Estimates, from a fitted model

Columns: ML-estimated melting point [K]; ML-estimated formation enthalpy [eV per atom]
rhodium(III) bromide (RhBr₃) (P2₁/c) | 702 -0.58
ClZrS₃ | 900 -1.36
intermetallic HgAu | 686 -0.06
Pd₃Sb₂S₂ | 988 -0.47
Co5Zn3 | 1289 -0.07
zirconium tetrabromide (ZrBr₄) | 593 -1.58
rubidium cadmium indium telluride RbCd₄In₅Te₁₂ | 984 -0.50
BaNa₂Mg(VO₄)₂ | 1424 -2.73
intermetallic Dy₂₆In₉Ga₈ | 1419 -0.57
cesium dysprosium iodide Cs₃DyI₆ | 982 -1.74
Si₂Ga | 826 0.00
La0.8Tm0.2Zn0.6Sb2 | 1462 -0.87
intermetallic CaNi₅ | 1591 -0.14
intermetallic Zr₀.₉Sc₀.₁Mn₂ | 1696 -0.24
holmium thallium sulfide HoTlS₂ | 1603 -1.67
scandium bromide (ScBr₃) | 1009 -1.99
osmium chloride OsCl | 995 -0.16
indium gallium sulfide In₀.₂₃₂₅Ga₀.₆₉₇₅S₂ | 1088 -0.68
PrSI | 1512 -2.13
intermetallic CeY₄ | 1404 -0.06
intermetallic Fe₃Ru | 1682 0.05
ClBr | 219 -0.12
GdSe₀.₀₆S₀.₉₅O₀.₀₁₅ | 2498 -2.31
aluminum gallium fluoride Al₂GaF₉ | 1158 -3.64
rubidium terbium iodide Rb₃TbI₆ | 933 -1.68
intermetallic Ba₂Sn | 1337 -0.68
PtNi8 | 1720 -0.06
strontium erbium cobalt silicide Sr₃Er₂Co₇Si₈ | 1639 -0.62
copper aluminum iron sulfide CuAlFe₄S₈ | 1310 -0.70
potassium lead oxide K₈PbO₆ | 1081 -1.43
CaMg(GeO₃)₂ | 1675 -2.60
strontium bromide iodide (SrIBr) | 944 -2.24